These calculated values have been blurred a little, so none is exact.

In the approximate DFT-HSE06 description of a tellurium substitutional on arsenic adjacent to an aluminum vacancy defect in cubic aluminum arsenide (remark: v_Al can rearrange into a lower defect), the pair binding energy (n-type limit, E_F = E_c, positive if bound) is about 1.7 eV.
Modelling monoclinic ZrS3(001) with a hexagonal WSe2(0001) overlayer with approximate r²SCAN+rVV10 with HSE06 band edges, one finds that the conduction band step from ZrS3 to WSe2 is 0.5 eV.
[approximate DFT-HSE06] The pair binding energy (Al_Hf^0 + Sn_Hf^0 ⇌ (Al_Hf–Sn_Hf)^0, positive if bound) for an aluminum substitutional on hafnium adjacent to a tin substitutional on hafnium in monoclinic hafnium oxide (P2_1/c, no. 14) is 0.17 eV.
Going by approximate DFT-r2SCAN, the unrelaxed W_sep for Nb3Tl deposited on SiO2 (remark: a learned potential made the glass) should be 1.1 J m-2.
For reference, the approximate DFT-r2SCAN E_m in the (1 0 0) plane (upper bound) for the titanium–vacancy pair moving on the zirconium sublattice in monoclinic zirconia (-4 charge state) is about 2.39 eV.
The dopant energy on the Ge lattice site in the second Si0.75Ge0.25 atomic layer from the interface, relative to the primary interface site that approximate DFT-r2SCAN assigns to magnesium occupying Ge or Si lattice sites at the interface of Si0.75Ge0.25 on (110)-oriented silicon (1.19 × 10¹⁴ atoms per square centimeter) (remark: another sort of site lies lower; the alloy is an ordered stand-in) is 0.03 eV.
If approximate HSE06+SOC is used for In0.8125Al0.1875Sb/InSb, pseudomorphic on InSb(001), the resulting conduction band step from In0.8125Al0.1875Sb to InSb is -0.06 eV.
With the approximate r²SCAN+rVV10 with HSE06 band edges functional, the Schottky barrier height for electrons for the cubic HfW2(100)/cubic MgS(100) interface (remark: this method failed a lab check: a barrier's change between two metals on one substrate) works out to 1.1 eV.
The predicted Q_d for the platinum–vacancy pair moving on the nickel sublattice in fcc nickel, using approximate DFT-r2SCAN, is about 2.89 eV.
Checked the approximate DFT-r2SCAN impurity segregation energy (interface minus bulk Al0.25Ga0.75As) for the Sc-for-Al or Sc-for-Ga substitution at the heterointerface of Al0.25Ga0.75As on (001)-oriented GaAs (1.56 × 10¹⁴ atoms per square centimeter) and got about 0.0 eV.
If you need the energy barrier for three-dimensional migration for interstitial hydrogen (H_i) diffusion in zincblende zinc selenide (-1 charge state), approximate DFT-HSE06 gives about 0.53 eV.
The pair binding energy (E_F = E_v + E_g/2, positive if bound) that approximate DFT-HSE06 assigns to a sulfur substitutional adjacent to a hydrogen interstitial defect in carbon (C) (Fd-3m, no. 227) is 3.21 eV.
We consider cubic PbTe(100) with a tetragonal HgCdTe2(001) [zincblende (100)] overlayer, for which the approximate r²SCAN+rVV10 with HSE06 band edges conduction band step from PbTe to HgCdTe2 is 0.01 eV.
Result for tetragonal CaO2(001) with a trigonal CaMg2Sb2(0001) overlayer, approximate r²SCAN+rVV10 with HSE06 band edges level, conduction band step from CaO2 to CaMg2Sb2: -0.96 eV.
[approximate DFT-HSE06] The pair binding energy (neutral defects, positive if bound) for a scandium substitutional on aluminum adjacent to a hydrogen interstitial defect in wurtzite aluminum nitride is about 0.00 eV.
Within approximate DFT-HSE06, the impurity segregation energy (interface minus bulk Al0.25Ga0.75As) for the Cd-for-Al or Cd-for-Ga substitution at the heterointerface of Al0.25Ga0.75As on (001)-oriented GaAs (1.56 × 10¹⁴ atoms per square centimeter) comes to 0.04 eV.
In the approximate DFT-r2SCAN description of Au in Rh at 600 K, the minimum segregation energy is about -0.74 eV.
